Estimates for ideal, clean interfaces

estimated r2SCAN+rVV10 predicts that Mg(0001) on ZnTiO3(0001) (ilmenite structure) (remark: this method failed a lab check: a work of adhesion's change between two substrates) has a work of separation (WoS) of 1.37 J m⁻².
estimated r2SCAN+rVV10 gives tetragonal FePd (101) on top of rhombohedral RbYS2 (10-14) (remark: this method failed a lab check: work of separation) a work of interfacial separation of 1.02 J m⁻².
estimated r2SCAN+rVV10 predicts that wurtz-stannite Cu2CdSiSe4 (010) on top of wurtz-stannite AgCd2GaS4 (010) has a work of interfacial separation of 0.81 J m⁻².
estimated r2SCAN+rVV10 predicts that tetragonal Pb2ZrTiO6 (100) [perovskite (110)] on top of orthorhombic CaZrO3 (100) has a work of interfacial separation of 2.92 J m⁻².
estimated r2SCAN+rVV10 predicts that cubic Fe (100) on top of cubic SrSe (100) (remark: this method failed a lab check: work of separation) has a work of interfacial separation of 0.84 J m⁻².
estimated r2SCAN+rVV10 predicts that 413 MAX phase AlTi4N3 (0001) on top of CsCl-type PrCd (111) has a work of interfacial separation of 2.64 J m⁻².
estimated r2SCAN+rVV10 gives Pm-3m Ti3InN(100) on R-3m AgScO2(01-12) (remark: this method failed a lab check: work of separation) a work of interfacial separation of 2.21 J m⁻².
estimated r2SCAN+rVV10 gives bcc Cr (100) on top of monoclinic Ir4Si5 (001) a work of interfacial separation of 3.81 J m⁻².
estimated r2SCAN+rVV10 predicts that hexagonal Tc (10-11) on top of hexagonal Tm (10-11) has a work of interfacial separation of 3.88 J m⁻².
estimated r2SCAN+rVV10 predicts that β-W (111) on top of tetragonal Ta4N5 (100) has a work of interfacial separation of 4.68 J m⁻².
estimated r2SCAN+rVV10 predicts that cubic LaPb3 (100) on top of tetragonal Nb3B2 (100) has a work of interfacial separation of 2.31 J m⁻².
estimated r2SCAN+rVV10 gives I4/mcm W5Si3(101) on Pna21 ZnSiN2(010) (remark: this method failed a lab check: work of separation) a work of interfacial separation of 2.92 J m⁻².
estimated r2SCAN+rVV10 gives Fm-3m NbN(100) on Ibam Ba2ZnSb2(010) (remark: this method failed a lab check: work of separation) a work of interfacial separation of 0.94 J m⁻².
estimated r2SCAN+rVV10 predicts that Im-3m W(110) on C2 Ni5Ge3(100) has a work of interfacial separation of 4.56 J m⁻².
estimated r2SCAN+rVV10 gives Fm-3m CoSi2(110) on I-42m Ag2ZnSnS4(001) (remark: this method failed a lab check: work of separation) a work of interfacial separation of 0.96 J m⁻².
estimated r2SCAN+rVV10 gives P63/mmc Ti(0001) on Pnma Sn2S3(101) (remark: this method failed a lab check: work of separation) a work of interfacial separation of 2.5 J m⁻².
estimated r2SCAN+rVV10 gives cubic Ti2C (100) on top of bcc V (100) a work of interfacial separation of 4.94 J m⁻².
estimated r2SCAN+rVV10 gives cubic AcH2 (110) on top of ferroelectric orthorhombic ZrO2 (110) (remark: this method failed a lab check: work of separation) a work of interfacial separation of 1.47 J m⁻².
estimated r2SCAN+rVV10 gives tetragonal Sr2Nb5O9 (001) on top of P-AuBr (001) (remark: this method failed a lab check: work of separation) a work of interfacial separation of 0.96 J m⁻².
estimated r2SCAN+rVV10 predicts that orthorhombic Ti6Ge5 (010) on top of tetragonal TiGa3 (112) has a work of interfacial separation of 2.7 J m⁻².
estimated r2SCAN+rVV10 predicts that hexagonal ZrB2 (10-11) on top of monoclinic TaSb2 (20-1) has a work of interfacial separation of 1.96 J m⁻².
estimated r2SCAN+rVV10 gives D8m V5Si3 (110) on top of cubic Mg2Ge (110) (remark: this method failed a lab check: work of separation) a work of interfacial separation of 2.35 J m⁻².
estimated r2SCAN+rVV10 predicts that rhombohedral CrGeTe3 (0001) on top of rhombohedral InSe (0001) has a work of interfacial separation of 0.27 J m⁻².
estimated r2SCAN+rVV10 gives rutile IrO2 (100) on top of rhombohedral RbLaS2 (10-14) (remark: this method failed a lab check: work of separation) a work of interfacial separation of 1.43 J m⁻².
estimated r2SCAN+rVV10 predicts that Cmcm Pd3S(110) on Im-3m W(110) has a work of interfacial separation of 4.06 J m⁻².
estimated r2SCAN+rVV10 predicts that orthorhombic BaAg2 (011) on top of orthorhombic Ca2Si (001) (remark: this method failed a lab check: work of separation) has a work of interfacial separation of 0.94 J m⁻².
estimated r2SCAN+rVV10 predicts that pyrite-type PdSb2 (110) on top of β′-TaRu (101) has a work of interfacial separation of 2.86 J m⁻².
estimated r2SCAN+rVV10 predicts that tetragonal Nb5Ge3 (110) on top of β-Ta2N (10-10) has a work of interfacial separation of 4.4 J m⁻².
estimated r2SCAN+rVV10 gives I41md NbAs(001) on Pnma ScAlO3(100) (remark: this method failed a lab check: work of separation) a work of interfacial separation of 2.24 J m⁻².
estimated r2SCAN+rVV10 predicts that delafossite PtCoO2 (0001) on top of cubic Ir (111) has a work of interfacial separation of 5.98 J m⁻².
estimated r2SCAN+rVV10 predicts that cubic ScAl3 (110) on top of cubic NaCl (100) (remark: this method failed a lab check: work of separation) has a work of interfacial separation of 0.46 J m⁻².
estimated r2SCAN+rVV10 predicts that tetragonal CoSn2 (101) on top of cubic TiC (100) has a work of interfacial separation of 1.57 J m⁻².